Al–Si–Y–O glass (22.6 at.% Al, 11.3 at.% Si, 3.8 at.% Y and 62.3 at.% O); ML-r²SCAN (remark: a learned potential made the glass); estimated gap with tail states: 4.4 eV
YPd<sub>2</sub>GeAs in I4/mmm; ML-r²SCAN; estimated band gap: 0.0 eV
Be<sub>2</sub>MgTe<sub>2</sub>Se in Imm2; ML-r2SCAN+rVV10; energy of formation: -0.8 eV per atom
fcc elemental gallium, dilute Mn solute; ML-r²SCAN; heat of solution from its element: -0.3 eV
hexagonal WN(10-10)/TiO<sub>2</sub>(110) (P4<sub>2</sub>/mnm) interface; ML-r2SCAN+rVV10 (remark: this method failed a lab check); work of separation: 0.8 J/m²
Ta<sub>4</sub>Mo<sub>3</sub>Fe in Pmmm; ML-r²SCAN; plasma frequency: 5.1 eV
Hf<sub>5</sub>VN<sub>3</sub> in Cmmm; ML-r²SCAN; estimated band gap: 0.0 eV
HfZr<sub>2</sub>Ti<sub>6</sub>O<sub>18</sub> in P1; ML-r²SCAN (remark: without LO-TO splitting); top optical phonon: 816 cm⁻¹
AgCuCdSiSe<sub>4</sub> in I-4, substitutional Sr on the Ag site (SrAg); ML-HSE06 (remark: further charges may be stable); transition level above valence band (+1/0): 1.4 eV
Y(10-10)/1L-MoS<sub>2</sub>; ML-r2SCAN+rVV10; unrelaxed work of separation: 2.3 J/m²
body-centered cubic wolfram, dilute Zr solute; ML-r²SCAN; heat of solution from its element: 0.1 eV
MgZn<sub>2</sub>H<sub>6</sub> in P2<sub>1</sub>/c; ML-r²SCAN; shear modulus: 13 GPa
La<sub>2</sub>In<sub>2</sub>Te<sub>3</sub>Se in Amm2; ML-r2SCAN+rVV10; estimated band gap: 0.2 eV
Mg–Ca–La–B–O–N glass (27.2 at.% Mg, 13.6 at.% Ca, 6.1 at.% La, 3.5 at.% B, 38.2 at.% O and 11.4 at.% N); ML-r2SCAN with HSE06's shift (remark: a learned potential made the glass; this method failed a lab check); estimated Tauc gap: 3.3 eV
GaAl<sub>35</sub>As<sub>18</sub>P<sub>18</sub> in Pm, Al vacancy (VAl); ML-HSE06 (remark: further charges may be stable); transition level above valence band (+1/0): 0.6 eV
Sc8Mg2Sn in C2/m; ML-r²SCAN; estimated band gap: 0.0 eV
Ge5H5N9O6 in P-1; ML-r2SCAN+rVV10; hole mass: 8 m_e
orthorhombic ZrSi(010)/cubic Co<sub>2</sub>MnSi(111) interface, fit 3; ML-r2SCAN+rVV10 (remark: this method failed a lab check); work of separation: 4.2 J/m²
ScCu contact on AlGaN<sub>2</sub>(000-1); ML-r²SCAN; interface energy: -0.9 J/m²
TiMn7V7Mo in P2/m, Mo and Mn on each other's sites, charge: 0; ML-r²SCAN; energy to exchange two nearby atoms: -0.2 eV
Ba<sub>3</sub>Sb<sub>2</sub>Se<sub>8</sub> in P2<sub>1</sub>/c, Ba vacancy (VBa), growth conditions most conducive to defect formation; ML-r2SCAN+rVV10 with HSE06 band edges (remark: further charges may be stable); formation energy with Fermi level in mid gap: 1.1 eV
AgZn2GaO4 in I-42m; ML-r²SCAN; static permittivity: 10
TlEr2W2O8(AsO4) in C2/c; ML-PBE0 (remark: without LO-TO splitting); top optical phonon: 1002 cm⁻¹
Sr<sub>6</sub>In<sub>2</sub>O in Fm-3m; ML-r2SCAN+rVV10; shear modulus: 16 GPa
In2Ga11As3Se15 in P31; ML-r2SCAN and r2SCAN+rVV10; static permittivity: 11
strontium (Sr) in P6<sub>3</sub>/mmc, dilute Ti solute; ML-r²SCAN; heat of solution from its element: 1.3 eV
Bi8CoV7O32 in P1; ML-r²SCAN; mean linear thermal expansion at 300 K: 10 ppm/K
MgBSiO<sub>4</sub>(120) surface in Imma; ML-r2SCAN+U; surface energy: 0.7 J/m²
crystalline AgNi deposited on a-HfSiO<sub>4</sub>; ML-r²SCAN (remark: a learned potential made the glass; this method failed a lab check); effective work function: 4.6 eV
ammonium carbamodithioate (NH<sub>4</sub>CH<sub>2</sub>NS<sub>2</sub>) in Cc, (010) surface plane; ML-r²SCAN; ionization potential: 5.2 eV
amorphous Co78Ni10Y8Zr4; ML-r²SCAN (remark: a learned potential made the glass; the modulus is about 15% above a fully relaxed glass's); Young's modulus: 127 GPa
Sn<sub>3</sub>ZnTe<sub>4</sub> in P-43m, Zn antisite on the Te site (ZnTe); ML-HSE06 (remark: further charges may be stable); transition level above valence band (+1/0): 0.2 eV